Output of a DFT surrogate for real and hypothetical materials

Formula & Space group & Method & Plasma frequency [eV] \\
\hline
BaMgBi2 & I4/mmm, tetragonal & ML-r2SCAN+rVV10 & 3.7 \\